Formula	Symmetry	System	Functional	Result
CaHfO7Zr2	Cmmm, #65	temperature: 300	ML-r²SCAN	isotopically pure average lattice thermal conductivity at room temperature (r2SCAN, BTE) 4 W m⁻¹ K⁻¹
Hf2In10S12Se9Tl4	R-3, #148	-	ML-r²SCAN and r²SCAN+rVV10	high-frequency relative permittivity 7.8
Ba2Te6TiV	P-3m1, #164	(10-11) slab	ML-r²SCAN	surface formation energy 0.2 J m⁻²
CsMoO7Tc	Pmn21, #31	-	ML-r²SCAN+U+rVV10	rigidity modulus 14 GPa